Provenance: each value below was estimated by a machine-learned model emulating the named method, and none was calculated or measured. Some random noise has been added.

What does ML-estimated r2SCAN give for the dopant segregation energy (positive if the dopant prefers the semiconductor interior to every interface site) of one Cl atom in an interstitial position at the plane of contact between ScNiGa2 and Si(001) (remark: an idealized interface)? -4.0 eV.
The entry for the N_i defect at the plane of contact between Ni4B3 and Si(001) (remark: an idealized interface) records the ML-estimated r2SCAN interface segregation energy (lowest-energy interface site minus semiconductor bulk site) as -1.7 eV.
Turning to an interstitial B atom at the plane of contact between Hf (hcp) and Si(001) (remark: an idealized interface), the ML-estimated r2SCAN interfacial segregation energy (energy at the preferred interface site, taking the semiconductor interior as zero) amounts to about -4.7 eV.
With the ML-estimated r2SCAN functional, the segregation energy per dopant atom for an extra Zn atom between lattice sites at the interface of Ge(111) with an overlayer of Ca5Si3 (remark: an idealized interface) works out to -2.55 eV.
In this work, the interfacial dopant segregation energy for the Sc interstitial at the boundary between Ge(001) and a film of amorphous Lu2O3 (remark: an idealized interface; a learned potential made the glass) at the ML-estimated r2SCAN level is -4.1 eV.
For a system consisting of one Nb atom in an interstitial position at an interface site in the Bi (arsenic type)/Si(111) stack (remark: an idealized interface), the ML-estimated r2SCAN energy of segregation (dopant at the optimal interface site minus dopant in the semiconductor) is about -0.3 eV.
Property: segregation energy per dopant atom; system: the C interstitial at the YPt2/Ge(001) interface (remark: an idealized interface); ML-estimated r2SCAN value: about -2.17 eV.
If you need the best-site segregation energy for Te substituting for Si in the interfacial region of NiP (relaxed from COD 1537574)/Si(110) (remark: an idealized interface), ML-estimated r2SCAN gives -1.9 eV.
The bulk-to-interface transfer energy (dopant energy at the best interface site minus that in the semiconductor) that ML-estimated r2SCAN assigns to the Pd_i defect where V3Pd meets Si(110) (remark: an idealized interface) is about -2.0 eV.
ML-estimated r2SCAN minimum segregation energy (interface minus semiconductor interior, at the most favourable site) for one Ga atom in place of a host Si atom at the CaBi2 (relaxed from COD 7226121)/Si(001) interface (remark: an idealized interface): about -0.84 eV.
Within the ML-estimated r2SCAN approximation, the segregation energy (minimum dopant energy over interface sites minus its energy within the semiconductor) for Hf at an interstitial site at the boundary between Si(111) and a film of PtGe (MnP type) (remark: an idealized interface) takes the value -2.5 eV.
ML-estimated r2SCAN | the Au_i defect at the boundary between Si(110) and a film of Sb (remark: an idealized interface) | interfacial segregation energy | -2.40 eV
This section concerns P on a host lattice site at the interface between Tl and Si(001) (remark: an idealized interface), whose dopant segregation energy (positive if the dopant prefers the semiconductor interior to every interface site) in ML-estimated r2SCAN is -0.83 eV.
